Estimates, from a fitted model

compound | ML-estimated lattice constant c [Å]
hexagonal CaFeSN (P63mc) = 8.9
tetragonal RbMgSb (P4/nmm) = 8.2
NiSb6Te2 (P-62m) = 8.8
Fe0.72Co0.28Se (P4/nmm) = 6.1
trigonal BaVBiO5 (P31) = 8.2
tetragonal YSnPd3 (P4mm) = 7.8
ZrSe0.4S1.6 (P-3m1) = 6.4
hexagonal Mg7H6Ge2O14 (P63) = 6.8
rhombohedral Ge2Cl2O3 (R-3) = 13.0
Pb0.8Hg0.2S (P4/nmm) = 11.5
hexagonal PrRhIn (P-62m) = 3.98
tetragonal EuMg3ZrN4 (I41/a) = 9.8
rhombohedral Rb3Lu6S10Cl (R3m) = 24.6
tetragonal NdO2Gd2 (I4/mmm) = 12.4
tetragonal Rb1.44Mn4.9Ti3.1O16 (I4/m) = 7.1
tetragonal Cr4AgBiS14 (I4) = 12.2